Machine-learning estimates, not calculations

| Formula | Functional | Remark | Work of separation [J m⁻²] |
|---|---|---|---|
| orthorhombic SrHfO$_{3}$(001) with a cubic BeS(110) overlayer | ML-r²SCAN+rVV10 | - | 1.95 |
| tetragonal AgAuF$_{4}$(100) with a cubic Co$_{2}$MnGa(100) overlayer | ML-r²SCAN+rVV10 | this method failed a lab check: work of separation | 3.56 |
| P4/mmm NbRu(111) on Pnma IrSi(101) | ML-r²SCAN+rVV10 | - | 4.38 |
| cubic YB$_{6}$(110) with a L21 Co$_{2}$FeAl(110) overlayer | ML-r²SCAN+rVV10 | - | 3.54 |
| P63/mmc Nb4AlC3(0001) on F-43m GaN(111)B | ML-r²SCAN+rVV10 | this method failed a lab check: work of separation | 4.55 |
| P63/mmc Ti(0001) on P2/c InNbO4(110) | ML-r²SCAN+rVV10 | this method failed a lab check: work of separation | 3.94 |
| I222 Ag2BaSnSe4(010) on Fdd2 Ag2O3(110) | ML-r²SCAN+rVV10 | - | 1.7 |
| monoclinic MgWO$_{4}$(110) with a C15 YNi$_{2}$(110) overlayer | ML-r²SCAN+rVV10 | this method failed a lab check: work of separation | 2.51 |
| film of Ca(001) on HfSi(111) | ML-r²SCAN+rVV10 | this method has passed no lab check, and failed one on pairs that react | 1.74 |
| Fd-3m LuIr2(111) on Pm-3m MgAu(111) | ML-r²SCAN+rVV10 | - | 2.8 |
| rhombohedral Bi$_{2}$Te$_{3}$(0001) with a tetragonal V$_{8}$N(100) overlayer | ML-r²SCAN+rVV10 | this method failed a lab check: work of separation | 2.32 |
| bcc W(110) with an orthorhombic V$_{3}$B$_{4}$(112) overlayer | ML-r²SCAN+rVV10 | - | 5.76 |
| P4/mmm CuAu(001) on Pm-3m FeRh(111) | ML-r²SCAN+rVV10 | - | 3.47 |
| P42/mnm GeO2(100) on Pnnm FeAs2(010) | ML-r²SCAN+rVV10 | - | 0.6 |
| I41/amd LuVO4(100) on I4/mmm Ba2ZnN2(101) | ML-r²SCAN+rVV10 | - | 0.57 |
| orthorhombic ScSi(001) with a cubic NiAl(110) overlayer | ML-r²SCAN+rVV10 | - | 2.46 |
| orthorhombic FeAl$_{3}$Si$_{2}$(110) with a tetragonal Mn$_{2}$Au(110) overlayer | ML-r²SCAN+rVV10 | - | 2.68 |
| tetragonal Ba$_{2}$SnO$_{4}$(001) with a hexagonal Cd(0001) overlayer | ML-r²SCAN+rVV10 | this method failed a lab check: work of separation | 0.6 |
| monoclinic Sr$_{2}$B$_{2}$O$_{5}$(001) with a tetragonal FePt(100) overlayer | ML-r²SCAN+rVV10 | this method failed a lab check: work of separation | 1.32 |
| P213 CoSi(100) on P-3m1 Ag2F(01-11) | ML-r²SCAN+rVV10 | - | 1.96 |
| tetragonal K$_{2}$PdCl$_{4}$(111) with a rhombohedral RbTbSe$_{2}$(10-11) overlayer | ML-r²SCAN+rVV10 | - | 0.6 |
| cubic Ir(111) with a tetragonal CuMnAs(100) overlayer | ML-r²SCAN+rVV10 | - | 3.89 |
| tetragonal MnPd(001) with an antiperovskite Ti$_{3}$AlN(110) overlayer | ML-r²SCAN+rVV10 | - | 4 |
| L12 HfIr$_{3}$(100) with a rutile RuO$_{2}$(110) overlayer | ML-r²SCAN+rVV10 | - | 3.62 |
| Fm-3m Ag(110) on Fm-3m LaH2(111) | ML-r²SCAN+rVV10 | - | 1.5 |
| cubic BaSnO$_{3}$(100) with a cubic CdSe(100) overlayer | ML-r²SCAN+rVV10 | - | 1.16 |
| trigonal CaZn$_{2}$As$_{2}$(10-11) with a hexagonal Zn(0001) overlayer | ML-r²SCAN+rVV10 | this method failed a lab check: work of separation | 0.71 |
| Pna21 MgGeN2(010) on I-4 Cu2ZnSnS4(100) | ML-r²SCAN+rVV10 | - | 1.11 |
| cubic SrO(100) with an AuCu3-type TmIn$_{3}$(100) overlayer | ML-r²SCAN+rVV10 | this method failed a lab check: work of separation | 0.82 |
| Fm-3m NbC(100) on I4/mcm Mo5Si3(101) | ML-r²SCAN+rVV10 | - | 2.71 |
| tetragonal TlInTe$_{2}$(211) with a tetragonal HfH$_{2}$(101) overlayer | ML-r²SCAN+rVV10 | this method failed a lab check: work of separation | 0.99 |
| Sn(100) on Ti-ended Ti2SnC(0001) (211 MAX structure) | ML-r²SCAN+rVV10 | this method has passed no lab check, and failed one on pairs that react | 3.44 |